Estimated by a model fitted to DFT

{"compound": "Na(110) on Ta2C(01−12) (anti-CdI2 structure)", "method": "ML-r2SCAN+rVV10", "remark": "this method has passed no lab check, and failed one on pairs that react", "interface separation energy [J/m^2]": 1.4}